Throughout this document, values are a machine-learned model's estimates of what the named functional would produce, not calculations or measurements. Some random noise has been added.

At the ML-estimated HSE06 level, the pair binding energy (neutral charge states, negative if unbound) for a defect pair in zircon, ZrSiO4 with Cl substituting for O next to a vacancy left by a missing O atom is 1.0 eV.
Note on Mg at a site normally held by W and H substituting for Se side by side in bulk 2H-WSe2: neutral-pair binding energy with ML-estimated HSE06 is 1.0 eV.
For the binding energy (drop in energy from two distant neutral defects to one neutral pair) for a defect pair in 4H-SiC with an extra Au atom between lattice sites next to P on the C sublattice, the ML-estimated HSE06 value is 1.9 eV.
For the association energy (energy released on pairing, with all species neutral) for the first-neighbour pair formed by an interstitial Ru atom and the H_i defect in ZrO2 (P21/c), the ML-estimated HSE06 value is 1.63 eV.
We report the ML-estimated HSE06 pair binding energy for interstitial Pt and the Mo interstitial in adjacent positions in the bulk hexagonal BN lattice (remark: all defects neutral) as about 2.0 eV.
Based on ML-estimated HSE06, the binding energy (neutral pair relative to its separate neutral parts, positive if bound) for the Ti-on-Hf substitution in the first coordination shell of an extra W atom between lattice sites in HfO2 (Pca21) is estimated at about 2.0 eV.
At the ML-estimated HSE06 level, the defect binding energy (pair and separate parts all uncharged, positive means bound) for one Sb atom in place of a host O atom and substitutional Ag on the Ge site in adjacent positions in the rutile GeO2 lattice is about 3.9 eV.
With the ML-estimated HSE06 functional, the binding energy (separated minus paired, all defects neutral) for the Sb-on-N substitution and one Li atom in place of a host B atom side by side in BN (P63/mmc) works out to 4.8 eV.
Density functional theory with ML-estimated HSE06 puts the pair binding energy for an added S atom on top of the layer as a nearest neighbour of a single Mn atom replacing Mo in monolayer MoSe2 (remark: all defects neutral) at about 0.9 eV.
Method: ML-estimated HSE06; property: pair binding strength (energy by which the neutral pair lies below its separate neutral constituents); structure: an interstitial Zn atom immediately neighbouring Nb on the N sublattice in Si2N2O (Cmc21); value: about 1.04 eV.
With ML-estimated HSE06, the pair binding energy for the S_i defect and the Fe_i defect on neighbouring sites in rock-salt MgO (remark: all defects neutral) is 5.4 eV.
If ML-estimated HSE06 is used for Ba on the C sublattice adjacent to Sr occupying one C site in C (remark: all defects neutral), the resulting defect-pair binding energy is 3.0 eV.
Result for Zn on the Ti sublattice next to a single Si atom replacing O in anatase TiO2 (remark: all defects neutral), ML-estimated HSE06 level, pairwise binding energy: 2.4 eV.
Next is an extra Sc atom between lattice sites and P on the C sublattice side by side in 4H-SiC (remark: all defects neutral), where ML-estimated HSE06 puts the defect-defect binding energy at 0.69 eV.
Entry for one Re atom in place of a host W atom and substitutional P on the Se site on neighbouring sites in WSe2 (P63/mmc) (remark: all defects neutral): ML-estimated HSE06 defect-defect binding energy = 0.7 eV.
With ML-estimated HSE06, the defect-defect binding energy for the first-neighbour pair formed by a vacancy on the O sublattice and interstitial Co in zircon, ZrSiO4 (remark: all defects neutral) is 3.44 eV.
Modelling the Co_i defect next to the Al interstitial in MgO (remark: all defects neutral) with ML-estimated HSE06, one finds that the defect-pair binding energy is 3.5 eV.
Density functional theory with ML-estimated HSE06 puts the pair stabilization energy (energy saved by combining two neutral defects into a neutral complex) for the defect formed when a single O vacancy captures Fe at an interstitial site in bixbyite Y2O3 at 2.1 eV.
